Machine-learning estimates, not calculations

estimated r2SCAN+rVV10 run on Ca₂PI(10-14) covered by tetragonal PbTiO₃(100) finished: W_sep = 1.03 J m-2
estimated r2SCAN+rVV10 run on InSe(0001) [P6₃/mmc] covered by Sb₂TeSe₂(0001) finished: W_sep = 0.28 J m-2
estimated r2SCAN+rVV10 run on Co₂MnSi(111) covered by Bi(0001) finished: W_sep = 1.96 J m-2
estimated r2SCAN+rVV10 run on Li₂Se(111) covered by VN(100) (remark: this method failed a lab check: work of separation) finished: W_sep = 0.55 J m-2